Surrogate-model predictions

Within ML-r²SCAN+rVV10, fcc gold(100) covered by α2-Ti₃Al(0001) is found to have a W_sep of 4 J m-2.
Fm-3m ThO2(111) on C2/c LaNbO4(22-1) was studied in ML-r²SCAN+rVV10, where its W_sep equals 1.7 J m-2.
Within ML-r²SCAN+rVV10, hexagonal Ta₂GaC(0001) covered by cubic scandium dodecaboride (111) is found to have a W_sep of 7.9 J m-2.
a zirconium(0001)/tantalum monoboride (101) stack was studied in ML-r²SCAN+rVV10 (remark: this method has passed no lab check, and failed one on pairs that react), where its W_sep equals 4.3 J m-2.